Surrogate-model predictions

[ML-predicted HSE06] anatase TiO2, Ag on Ti's site next to Si on O's site: binding energy of the complex formed via Ag_Ti(-3) + Si_O(-1) → Ag_Ti–Si_O(-4) = 0.42 eV
[ML-estimated HSE06] Si-I, complex of Pt occupying one Si site and one H atom in place of a host Si atom at nearest-neighbour separation: energy gain upon H_Si(-1) + Pt_Si(-1) → H_Si–Pt_Si(-2) = 1.56 eV
[estimated HSE06] wurtzite ZnO, Ga substituting for O paired with an O_i interstitial: binding energy in the neutral charge state = 1.18 eV
[ML-predicted HSE06] monoclinic ZrO2, complex of substitutional As on the O sublattice and a Na_i interstitial: charge-neutral pair binding energy = 3.2 eV
[ML-HSE06] bixbyite In2O3 in Ia-3, Ga_In-P_In pair: binding energy associated with Ga_In(0) + P_In(+2) → Ga_In–P_In(+2) = 0.29 eV
[ML-estimated HSE06] theta-Al2O3 in C2/m, Si on the Al site next to substitutional Zr on the Al sublattice: binding energy (attraction positive) for Si_Al(0) + Zr_Al(-1) → Si_Al–Zr_Al(-1) = 1.07 eV
[estimated HSE06 hybrid DFT] wurtzite aluminium nitride in P63mc, interstitial Cl atom neighboring an interstitial vanadium atom: binding energy (positive if they attract) (Cl_i(-1) + vanadium_i(0) → Cl_i–vanadium_i(-1)) = 0.93 eV
[ML-predicted HSE06] m-HfO2, complex of F at an O site and a Mn_i interstitial: binding energy (positive if they attract) (F_O(+1) + Mn_i(+2) → F_O–Mn_i(+3)) = -0.4 eV